Rough figures, taken from calculations and perturbed at random.

Based on approximate r2SCAN meta-GGA, the pair binding energy (isolated defects minus complex) for (Si_Hf-Ta_Hf)[0] formed from Si_Hf[0] + Ta_Hf[0] for the Si–Ta complex (Si_Hf–Ta_Hf) in monoclinic hafnia (P2_1/c) is estimated at 0.6 eV.
Going by approximate HSE06 hybrid DFT, the pair binding energy (isolated defects minus complex) for Fermi level at the conduction band minimum for the Zr–vacancy complex (Zr_La–V_La) in A-lanthana (remark: the host may rearrange around Zr_La–v_La(-4); Zr_La–v_La(-4) may not be converged) should be -0.13 eV.
For the C–Cl complex (C_O–Cl_O) in β-gallium(III) oxide (C2/m), the pair binding energy (isolated defects minus complex) for (C_O-Cl_O)[1+] formed from C_O[0] + Cl_O[1+] expected from approximate HSE06 hybrid DFT is 0.59 eV.
According to approximate PBE0, the pair binding energy (isolated defects minus complex) for (Si_Ge-V_O)[0] formed from Si_Ge[0] + V_O[0] for the Si–vacancy complex (Si_Ge–V_O) in argutite (germania) equals 0.11 eV.
Note on the N–Si complex (N_C–Si_C) in diamond (carbon): pair binding energy (isolated defects minus complex) for Fermi level at the valence band maximum with approximate HSE06 hybrid DFT is 1.4 eV.
Result for the Al–vacancy complex (Al_Si–V_N) in Si2N2O (disilicon dinitride oxide) (Cmc2_1) (remark: Al_Si–v_N can rearrange into a lower defect; v_N can rearrange into a lower defect), approximate HSE06 hybrid DFT level, pair binding energy (isolated defects minus complex) for (Al_Si-V_N)[2-] formed from Al_Si[1-] + V_N[1-]: about -0.9 eV.
Q: What is the approximate HSE06 hybrid DFT pair binding energy (isolated defects minus complex) for (C_O-Ti_Hf)[2+] formed from C_O[2+] + Ti_Hf[0] for the C–Ti complex (C_O–Ti_Hf) in monoclinic hafnia? A: about 1.78 eV.
The value we adopt for the approximate HSE06 hybrid DFT pair binding energy (isolated defects minus complex) for (Sb_Ge-V_Ge)[0] formed from Sb_Ge[1+] + V_Ge[1-] of a Sb-vacancy complex (Sb_Ge–V_Ge) in germanium-I is 1.18 eV.
For the pair binding energy (isolated defects minus complex) for (Fe_Ga-N_i)[2+] formed from Fe_Ga[0] + N_i[2+] of the Fe–N complex (Fe_Ga–N_i) in hexagonal gallium nitride, approximate r2SCAN meta-GGA yields 1.32 eV.
In approximate HSE06 hybrid DFT, the pair binding energy (isolated defects minus complex) for Fermi level in the middle of the gap associated with the As–Se complex (As_Si–Se_Si) in diamond cubic silicon is about 0.48 eV.
Using approximate HSE06 hybrid DFT, we find that the pair binding energy (isolated defects minus complex) for Fermi level in the middle of the gap for the Si–Si complex (Si_Hf–Si_Hf) in monoclinic hafnia (P2_1/c) is about 0.6 eV.
Property: pair binding energy (isolated defects minus complex) for (Ga_Sn-Y_Sn)[0] formed from Ga_Sn[1-] + Y_Sn[1+]; system: the Ga–Y complex (Ga_Sn–Y_Sn) in alpha-tin monoxide (P4/nmm); approximate HSE06 hybrid DFT value: about 0.11 eV.
Within approximate HSE06 hybrid DFT, the pair binding energy (isolated defects minus complex) for Fermi level at the valence band maximum for Ga on Ge's site next to interstitial H in diamond-cubic Ge (Fd-3m) comes to about 0.70 eV.
Checked the approximate r2SCAN meta-GGA pair binding energy (isolated defects minus complex) for (Si_Al-Si_Al)[2+] formed from Si_Al[1+] + Si_Al[1+] for the Si–Si complex (Si_Al–Si_Al) in theta-aluminum oxide and got about -0.4 eV.
With exchange and correlation described by approximate HSE06 hybrid DFT, the pair binding energy (isolated defects minus complex) for Fermi level at the valence band maximum for the In–In complex (In_Cd–In_Cd) in zinc-blende cadmium telluride (F-43m) is -0.06 eV.
As for the B–Ga complex (B_Mg–Ga_Mg) in MgO (magnesium oxide) (Fm-3m) (remark: B_Mg–Ga_Mg(-3) has rearranged away from the named sites; the host may rearrange around B_Mg–Ga_Mg(-3); some electrons of B_Mg–Ga_Mg(-3) may be the host's own; some electrons of B_Mg(-2) may be the host's own), the pair binding energy (isolated defects minus complex) for Fermi level at the conduction band minimum with approximate HSE06 hybrid DFT comes out at 1.4 eV.
